1. Na3GdBr6 (P21/c): ML-r2SCAN+rVV10 static dielectric constant 8.8
2. Rb3Er3S2O4 (P-1): ML-r2SCAN and r2SCAN+rVV10 static dielectric constant 11.0
3. Cs2RbYH5F (No. 107): ML-r2SCAN static dielectric constant 8.3
4. Ca2NiTe4O10N2 (No. 2): ML-r2SCAN+U and HSE06 static dielectric constant 11.8
5. ZnNF (No. 164): ML-r2SCAN+rVV10 and HSE06 static dielectric constant 7.5
6. Ca3In2P4 (No. 62): ML-HSEsol static dielectric constant 18.7
7. Lu2NiGeO6 (No. 148): ML-r2SCAN+U and HSE06 static dielectric constant 17.3
8. Gd2Mg2O5 (No. 11): ML-r2SCAN static dielectric constant 15.9
9. C3H4RbN7O (No. 4): ML-r2SCAN and r2SCAN+rVV10 static dielectric constant 4.53
10. Ba3Ca9Gd4Al4Se18S6 (No. 167): ML-r2SCAN+rVV10 and HSE06 static dielectric constant 13.0
11. MgGa6Al5Ta3O24 (Cm): ML-r2SCANh static dielectric constant 16.2
12. MgHfN2 (No. 193): ML-r2SCANh static dielectric constant 30.9
13. NbSi2S6 (No. 1): ML-r2SCAN+rVV10 and HSE06 static dielectric constant 9.7
14. Zn2P2S6 (R-3): ML-r2SCAN+rVV10 and PBEsol+U static dielectric constant 13.8
15. Mg2Sn3O8 (No. 12): ML-HSE06 static dielectric constant 8.9
16. Y3Np2BTe3Se6 (Cmc21): ML-r2SCAN static dielectric constant 16.2
17. MgSc6Si2S14 (No. 143): ML-r2SCAN and r2SCAN+rVV10 static dielectric constant 16.6
18. aluminum vanadate (No. 82): ML-r2SCAN static dielectric constant 4.43
19. Cd2TiO4 (No. 61): ML-r2SCANh static dielectric constant 35.3
20. CdAl2Te4 (No. 82): ML-r2SCANh static dielectric constant 9.4
21. Sc3Mn2CoO12 (No. 11): ML-r2SCAN+U and HSE06 static dielectric constant 21.5
22. NaLiPd3O4 (No. 69): ML-r2SCAN static dielectric constant 11.3
23. manganese(II) chloride (No. 164): ML-r2SCAN+U+rVV10 and HSE06 static dielectric constant 6.37
24. Ra2BiVO6 (No. 148): ML-r2SCAN static dielectric constant 112
25. Mo13O33 (No. 1): ML-PBEsol+U static dielectric constant 17.3
26. Cs4BeH6 (No. 8): ML-r2SCAN static dielectric constant 7.6
27. wurtz-stannite Ag2CdGeS4: ML-r2SCAN static dielectric constant 9.3
28. Co5TeO7 (No. 217): ML-r2SCAN+U static dielectric constant 11.8
29. CsBa3LaSi7Se19 (No. 1): ML-r2SCAN and r2SCAN+rVV10 static dielectric constant 10.1
30. In2Si2HgS7 (No. 26): ML-r2SCAN static dielectric constant 12.6
31. TbBiMg2O6 (No. 146): ML-r2SCAN static dielectric constant 13.5
32. LaScO4 (No. 13): ML-HSE06 static dielectric constant 17.5